Estimates, from a fitted model

Columns: ML-estimated thermal conductivity [W/(m K)]; ML-estimated T_m [K]
I5Mo4, 1.2 870
Sc5NiSb3, 4.5 1811
Eu2Se4O11, 2.2 920
Cu3NbS3.88Se0.12, 3.7 1411
MnAsS3, 2.8 928
RbErTe2, 1.6 1579
LaAu2Al2, 23 1620
Cd0.93Hg0.07Te, 2.0 1247